# Neural-network predictions for known or invented materials (not calculations)

YLiSeS [Cmm2, orthorhombic]
functional: ML-DFT (r2SCAN)
hole effective mass: 0.71 m₀

Cs<sub>5</sub>SnP<sub>3</sub> [P2<sub>1</sub>/c, monoclinic]
functional: ML-DFT (r2SCAN)
hole effective mass: 4.2 m₀

Mg<sub>2</sub>Sn<sub>2</sub>As<sub>3</sub>P [C2, monoclinic]
functional: ML-r2SCAN+rVV10, averaged at 300 K
average effective mass of holes: 0.48 m₀

Cs<sub>2</sub>NaIF<sub>6</sub> [I4/mmm, tetragonal]
functional: ML-DFT (r2SCAN)
hole effective mass: 11.9 m₀

Al<sub>3</sub>GaAs<sub>8</sub> [P4/mbm, tetragonal]
functional: ML-DFT (r2SCAN)
hole effective mass: 0.52 m₀

RaNi<sub>6</sub>O<sub>10</sub> [Cmm2, orthorhombic]
functional: ML-r2SCAN+U
hole effective mass: 5.1 m₀

HgTe<sub>2</sub>O<sub>2</sub>F<sub>10</sub> [C2/c, monoclinic]
functional: ML-r2SCAN+rVV10
hole effective mass: 8.0 m₀

In<sub>5</sub>Sn<sub>6</sub>As<sub>10</sub>P<sub>3</sub> [I2<sub>1</sub>3, cubic]
functional: ML-r2SCAN+rVV10
hole effective mass: 0.49 m₀

Sr2PSbS5 [Cmc21]
functional: ML-r2SCAN+rVV10
hole effective mass: 0.67 m₀

C<sub>11</sub>H<sub>11</sub>IN<sub>2</sub>O<sub>2</sub> [P-1, triclinic]
functional: ML-r2SCAN+rVV10
hole effective mass: 6.6 m₀

K5MnCl8 [Cmmm]
functional: ML-r2SCAN+rVV10
hole effective mass: 10.6 m₀

Sr2NdAl3O8 [Pn-3m, #224]
functional: ML-DFT (r2SCAN)
hole effective mass: 3.00 m₀

Ba<sub>3</sub>Y<sub>7</sub>Cr<sub>7</sub>Ti<sub>3</sub>O<sub>30</sub> [P1, triclinic]
functional: ML-r2SCAN+U
hole effective mass: 10.4 m₀

Cs<sub>3</sub>Li<sub>2</sub>ThCl<sub>9</sub> [P-3m1, trigonal]
functional: ML-r2SCAN+rVV10
hole effective mass: 2.67 m₀

rubidium perrhenate [P-4m2, tetragonal]
functional: ML-DFT (r2SCAN)
hole effective mass: 9.5 m₀

Zn<sub>7</sub>CdSe<sub>4</sub>O<sub>4</sub> [R3, rhombohedral]
functional: ML-DFT (r2SCAN)
hole effective mass: 1.00 m₀

Gd2Te4O11 [C2/c]
functional: ML-DFT (r2SCAN)
hole effective mass: 2.48 m₀

C<sub>16</sub>H<sub>12</sub>N<sub>2</sub>NiO<sub>5</sub> [P-1, triclinic]
functional: ML-r2SCAN+rVV10
hole effective mass: 10.5 m₀

Ni<sub>2</sub>Co<sub>3</sub>O<sub>8</sub> [P-1, triclinic]
functional: ML-r2SCAN+U
hole effective mass: 2.80 m₀

Sr<sub>3</sub>LaTa<sub>3</sub>O<sub>12</sub> [Pbca, orthorhombic]
functional: ML-DFT (r2SCAN)
hole effective mass: 7.2 m₀

NiPb2Cl6 [P-3]
functional: ML-r2SCAN+U+rVV10
hole effective mass: 3.21 m₀

C<sub>3</sub>H<sub>5</sub>N<sub>7</sub>O<sub>2</sub> [Cc, monoclinic]
functional: ML-r2SCAN+rVV10
hole effective mass: 9.8 m₀

GaMoO<sub>4</sub> [P2<sub>1</sub>/c, monoclinic]
functional: ML-r2SCAN+U
hole effective mass: 3.6 m₀

C<sub>12</sub>H<sub>12</sub>Cl<sub>2</sub>N<sub>2</sub>Pt [C2/c, monoclinic]
functional: ML-r2SCAN+rVV10
hole effective mass: 10.0 m₀